To the reader: each result here is what a machine-learned model estimates the named functional would give, not a calculation or measurement. Some random noise has been added.

Turning to TiSi-terminated Ti5Si3(0001) (Mn5Si3 type) covered first with 1.3e15 S atoms per square centimetre and then with Al(111) (remark: this method has passed no lab check, and failed one on pairs that react), the estimated r2SCAN+rVV10 film-substrate work of separation (including relaxation, with the impurity remaining on the surface where it is more stable) amounts to 2.32 J/m².
Within the estimated HSE06 approximation, the binding energy (positive if they attract) (between neutral defects) for Cl_Se-Zn_i in ZnSe (zinc selenide) takes the value 0.20 eV.
Using estimated HSE06, we find that the association energy (neutral defects, positive if bound) for Ta on Al's site next to interstitial Fe in zinc-blende AlAs (F-43m) is about 1.64 eV.
Applied to a nearest-neighbor $\mathrm{Au_{i}}$–$\mathrm{Hf_{i}}$ pair in o-hafnium oxide (#29), estimated HSE06 gives the pair binding energy for neutral pair from neutral constituents (isolated defects minus complex) as 2.9 eV.
If estimated r2SCAN is used for TiN(001) on Al-terminated Ti2AlC(0001) (211 MAX type) with F at 0.23 monolayer coverage trapped beneath the film (remark: not checked against measurements), the resulting relaxed work of separation is 0.75 J/m².
Method: estimated r2SCAN+rVV10; property: relaxed film-substrate work of separation; structure: Cu(111) in contact with NaTaO3(010) (orthorhombic perovskite type) across an interface containing 1/2 ML of F (remark: this method failed a lab check: a work of adhesion's change between two substrates); value: 0.8 J/m².
In this work, the dopant segregation energy (best interface site relative to the semiconductor interior, negative if the interface is preferred) for Hf (hcp) on Si(001) with substitutional Sb at the interface (remark: an idealized interface) at the estimated r2SCAN level is -0.84 eV.
The table lists the estimated r2SCAN segregation energy (minimum dopant energy over interface sites minus its energy within the semiconductor) for an interstitial Pt atom sitting between the Ni3Ge film and the Ge(110) surface (remark: an idealized interface) as about -2.4 eV.
For the incremental binding energy (separate cluster and interstitial minus the combined complex, all neutral) for the defect in silicon-I made by adding an extra Zn atom between lattice sites to a vacancy decorated with three S on adjacent substitutional sites, the estimated HSE06 value is 2.7 eV.
The entry for Sb(0001) on NiGe(011) (MnP type) with 13.3 atoms/nm² of Cl between them (remark: this method has passed no lab check, and failed one on pairs that react) records the estimated r2SCAN+rVV10 impurity-modified work of separation as about 0.9 J/m².
The work of separation (relaxed, with the impurity staying on whichever surface gives the lower energy) for the Au(001)/TaB(101) (CrB type) junction incorporating a sheet density of 1.3e15 O atoms per cm² (remark: this method has passed no lab check, and failed one on pairs that react), according to estimated r2SCAN+rVV10, is about 0.4 J/m².
The complex binding energy (neutral pair from neutral constituents, positive means attraction) that estimated HSE06 assigns to Cu on a lattice site adjacent to F on a lattice site in Ge is 1.6 eV.
This section concerns one Mn atom in an interstitial position in the interfacial region of Ni3Ge (Cu3Au type)/Si(001) (remark: an idealized interface), whose segregation energy in estimated r2SCAN is -1.91 eV.
As for Bi(0001) on PtSi(111) (MnP type) with an amount of H equivalent to 1.43 ML between them (remark: not checked against measurements), the relaxed work of separation (cost per unit area of detaching the film, with the impurity on the more favourable face) with estimated r2SCAN comes out at 0.08 J/m².
For a system consisting of Ba on Si's site next to interstitial S in diamond cubic Si (Fd-3m), the estimated HSE06 complex binding energy (positive if bound) for neutral defects is 2.6 eV.
For Ag(111) bonded to Ti2N(101) (anti-rutile type) with 3.5 atoms/nm² of H in between (remark: not checked against measurements), we find the estimated r2SCAN separation energy per unit area (after relaxation, impurity kept on the side that minimizes the energy) to be 1.6 J/m².
